Rough figures, taken from calculations and perturbed at random

Compound; Symmetry; System; Theory; Remark; Result
zinc-blende InP; -; Ca atom at an interstitial site carrying total charge +2; approximate HSE06; -; kinetic barrier to long-range diffusion (in all three dimensions) 1.49 eV
MgO; Fm-3m; interstitial Sn diffusion, rock-salt, charge +4; approximate r2SCAN; -; migration energy (in all three dimensions) 2.83 eV
wurtzite ZnO; -; Na_Zn–V_Zn pair carrying total charge -3; approximate r2SCAN; The guest and the vacancy have formal charges of one sign, so they may repel, and be kept together only by the definition; hopping barrier for long-range diffusion (within the (0 0 1) plane) 1.28 eV
ZnS; -; Si substituting Zn and migrating via a Zn vacancy with charge 0, zinc-blende; approximate HSE06; -; long-range migration barrier (in all three dimensions) 2.46 eV
BAs; F-43m; interstitial He [0], zinc-blende; approximate HSE06; -; rate-limiting migration barrier (in all three dimensions) 1.12 eV
SnO2; -; Co in interstitial configuration in charge state +2, rutile, unpaired electrons: 3; approximate r2SCAN; -; long-range migration barrier (along [0 0 1]) 0.45 eV
Si2N2O; -; Be atom at an interstitial site [+2], orthorhombic; approximate r2SCAN; -; migration barrier (along [0 0 1]) 1.08 eV
Ti; P63/mmc; Ru_Ti–V_Ti complex, hcp; approximate r2SCAN; -; activation energy for migration (in all three dimensions) 0.94 eV